Estimates, from a fitted model

# ML-estimated polycrystalline Young's modulus [GPa]; ML-estimated heat of formation [eV/atom]; ML-estimated highest Γ-point phonon frequency [cm⁻¹]; ML-estimated Debye temperature [K]
EuSbO4 172 -2.6 752 407
Ti0.65Ta0.11V0.2304Mo0.0096C 471 -0.9 725 810
Si2Br2O 21.5 -1.1 1048 182
Mn0.92Cu0.08NiGe 156 -0.31 306 374
GdZrTaNbC5O 335 -1.0 882 526
La2SiO4(PbO3) 133 -2.9 873 360
hafnium pyrophosphate 138 -3.0 1296 485
Ti2BS 270 -1.2 618 651